## rhombohedral scandium zirconium indium carbide Sc2Zr2In4C3 [R-3m, No. 166]
ML-DFT-r2SCAN results
formation energy from the elements: -0.66 eV/atom

## Sc2Sb/3C-SiC (110) interface
ML-r2SCAN with HSE06 band edges results
remark: this method failed a lab check
n-type SBH: 0.46 eV